# Learned estimates of DFT results for real and hypothetical materials

dicalcium germanate (space group I4/mmm, tetragonal), substitutional gallium impurity at the germanium site (GaGe) by ML-r2SCAN with HSE06 band edges (remark: further charges may be stable) -> E(0/-1) - E_VBM 0.97 eV
SrBi2Ta2O9 (space group Cmc21), V on Ta's site by ML-r2SCAN with HSE06 band edges (remark: further charges may be stable) -> E(0/-1) - E_VBM 2.37 eV
MgCdZn2Te4 (space group I-42m), Co on Mg's site by ML-HSE06 hybrid DFT (remark: further charges may be stable) -> E(0/-1) - E_VBM 1.76 eV
Fr7SrMg4H17 (space group P21/c), Mg on Fr's site by ML-r2SCAN with HSE06 band edges (remark: further charges may be stable) -> E(0/-1) - E_VBM 3.13 eV
Zn4SiGeO8 (space group Imma, orthorhombic), substitutional niobium impurity at the zinc site (NbZn) by ML-r2SCAN with HSE06 band edges (remark: further charges may be stable) -> E(0/-1) - E_VBM 3.93 eV
La2ZnPtO6 (space group P21/c, monoclinic), substitutional nitrogen impurity at the oxygen site (NO) by ML-HSE06 hybrid DFT (remark: further charges may be stable) -> E(0/-1) - E_VBM 1.58 eV
strontium dinitrate (space group Pa-3, cubic), substitutional silicon impurity at the oxygen site (SiO) by ML-r2SCAN with HSE06 band edges (remark: further charges may be stable) -> E(0/-1) - E_VBM 4.30 eV
distrontium diphosphate (space group C2/c, monoclinic), substitutional silicon impurity at the phosphorus site (SiP) by ML-HSE06 hybrid DFT (remark: further charges may be stable) -> E(0/-1) - E_VBM 1.40 eV
Mg3Al2Hf3O12 (space group Ia-3d, cubic), magnesium-on-aluminum antisite (MgAl) by ML-r2SCAN with HSE06 band edges (remark: further charges may be stable) -> E(0/-1) - E_VBM 1.13 eV
MgZnSn2As4 (space group I-4), Li on Zn's site by ML-HSE06 hybrid DFT (remark: further charges may be stable) -> E(0/-1) - E_VBM 0.02 eV
Bi12SiO20 (space group P1), B on Si's site by ML-r2SCAN with HSE06 band edges (remark: further charges may be stable) -> E(0/-1) - E_VBM 0.66 eV
HgCdSe2 (space group P3m1), Cl on Se's site by ML-HSE06 hybrid DFT (remark: further charges may be stable) -> E(0/-1) - E_VBM 0.94 eV
Ag2Er2Se3S (space group C2, monoclinic), selenium monovacancy (VSe) by ML-HSE06 hybrid DFT (remark: further charges may be stable; 4f levels left out) -> E(0/-1) - E_VBM 1.97 eV
HfTeSe4 (space group C2/m), Hf vacancy by ML-r2SCAN+rVV10 with HSE06 band edges (remark: further charges may be stable) -> E(0/-1) - E_VBM 0.18 eV
Ca2MgAs2 (space group Cmc21), Li on Ca's site by ML-r2SCAN+rVV10 with HSE06 band edges (remark: further charges may be stable) -> E(0/-1) - E_VBM 0.06 eV
indium sesquiselenide (space group Cc, monoclinic), substitutional tin impurity at the indium site (SnIn) by ML-HSE06 hybrid DFT (remark: further charges may be stable) -> E(0/-1) - E_VBM 1.37 eV